A fitted model's guesses (not simulated directly)

## BaGe2Te3 (No. 8)
ML-r2SCAN+rVV10 results
directionally averaged lattice thermal conductivity κ_l at 300 K for a monoisotopic composition (Peierls–Boltzmann equation, r2SCAN): 0.71 W/m·K

## RbCs3Po2 (No. 115), temperature: 300
ML-r2SCAN+rVV10 results
directionally averaged lattice thermal conductivity κ_l at 300 K for a monoisotopic composition (Peierls–Boltzmann equation, r2SCAN): 0.58 W/m·K